Values estimated by a neural network for known or invented materials (not simulated directly)

Fe3O4(111)/Cd(0001) junction by ML-r2SCAN+rVV10 (remark: this method failed a lab check) -> interfacial work of separation 1.3 J/m2